Rough figures, taken from calculations and perturbed at random

At the approximate r²SCAN level, palladium diffusing interstitially in β-Ga2O3 (C2/m) (+2 charge state) shows a migration barrier along [0 1 0] of 0.9 eV.
According to approximate HSE, fluorine replacing oxygen complexed with nitrogen replacing oxygen in rhombohedral AlLaO3 (R-3c) has an E_b for F_O^{+1} + N_O^{+3} ⇌ (F_O–N_O)^{+4} (isolated defects minus complex) of -0.71 eV.